Approximate values: calculated results with some random noise added.

The approximate r²SCAN upper bound on the 3D migration barrier for H_i diffusion in boron nitride (P6_3/mmc, No. 194, hexagonal, charge state +1) is about 3.19 eV.
This section concerns Cd on In's site next to Si on In's site in zinc-blende InP (F-43m), whose pair binding energy (neutral pair from neutral constituents, positive means attraction) in approximate HSE06 is about 1.3 eV.
Approximate r²SCAN+rVV10 with HSE06 band edges puts the valence band discontinuity ΔEv (positive if higher in MoTe2) for a vertical PtSe2/MoTe2 heterostructure of monolayers (remark: this method failed a lab check: barrier for holes) at 0.35 eV.
Approximate HSE06 puts the pair binding energy (neutral pair from neutral constituents, positive means attraction) for a zinc divacancy (V_Zn–V_Zn) in IGZO (P2/m, No. 10, an ordered alloy) (remark: v_Zn–v_Zn(0) can rearrange into a lower defect; v_Zn–v_Zn can rearrange into a lower defect; the host may rearrange around v_Zn(0)) at 1.61 eV.
Based on approximate r²SCAN, the GB segregation energy at the energetically preferred site for Ag in Ta at 400 K is estimated at about -0.58 eV.
Our approximate r²SCAN+rVV10 with HSE06 band edges estimate of the conduction band discontinuity ΔEc (positive if higher in Ba2ZnAs2) for a Ba2ZnAs2 (010) [Ibam]/SrZnO2 (101) [Pnma] heterostructure is about -0.31 eV.
Next is a defect pair of nitrogen at the oxygen position and chlorine at the oxygen position (N_O–Cl_O) in monoclinic zirconium dioxide (P2_1/c, No. 14), where approximate PBE0 puts the pair binding energy (Cl_O[+] + N_O[−] -> (Cl_O–N_O)[0], positive means attraction) at -0.01 eV.
The pair binding energy (neutral pair from neutral constituents, positive means attraction) that approximate HSE06 assigns to Ge on In's site next to N on O's site in bixbyite In2O3 (Ia-3) is about 1.34 eV.
Entry for Ru migration by the interstitial mechanism in BN (P63/mmc, hexagonal, charge +1, unpaired electrons: 1) (remark: If the spin changes on the way, to 3 unpaired electrons, the barrier in r2SCAN could be as low as 1.15 eV; If the spin changes on the way, to 3 unpaired electrons, the barrier in HSE06 could be as low as 1.23 eV): approximate HSE06 2D migration barrier in the (0 0 1) plane = about 1.6 eV.
For P on S's site next to Ta on Mo's site in 2H-MoS2 (P63/mmc), we find the approximate HSE06 pair binding energy (neutral pair from neutral constituents, positive means attraction) to be about 0.26 eV.
The table lists the approximate dielectric-dependent hybrid+SOC conduction band discontinuity ΔEc (positive if higher in β-Ga2O3) for the β-In0.5Al0.5GaO3–β-Ga2O3 heterointerface, coherently strained to (001)-oriented β-Al1.25In0.5Ga0.25O3 as 0.01 eV.
With approximate HSE06, the pair binding energy (neutral pair from neutral constituents, positive means attraction) for C on Si's site next to a vacancy of Si in 4H-SiC (P63mc) (remark: C_Si–v_Si can rearrange into a lower defect; v_Si can rearrange into a lower defect) is about 0.4 eV.
In approximate r²SCAN, the activation energy for diffusion (Ea) associated with vacancy-mediated germanium diffusion on the niobium sublattice in niobium metal is 3.16 eV.
The short answer is that the approximate r²SCAN with HSE06 band edges n-type SBH for the interface between NbH2 and Si (110) (remark: this method failed its lab check) is about 0.1 eV.
Modelling silicon contacted by amorphous Ti0.50Si0.50 (wide sample 1) with Sb in place of Si at site 8 of plane 5 (4 neighboring Si atoms) with approximate r²SCAN (VASP, relaxed), one finds that the change in n-type Schottky barrier height is -0.36 eV.
Note that the approximate r²SCAN+rVV10 with HSE06 band edges valence band discontinuity ΔEv (positive if higher in ZnPS3) for a vertical PtSe2/ZnPS3 heterostructure of monolayers (remark: this method failed a lab check: barrier for holes) is -0.83 eV.
Modelling the ML α-In2Se3 (tetrahedral In down)/V (110) interface (remark: the sheet didn't stay whole) with approximate r²SCAN+rVV10, one finds that the unrelaxed W_sep is 5.05 J/m2.
The table lists the approximate HSE06 3D migration energy barrier Em for Ag_i diffusion in silicon carbide (F-43m, No. 216, 3C, charge state +1) as 1.11 eV.
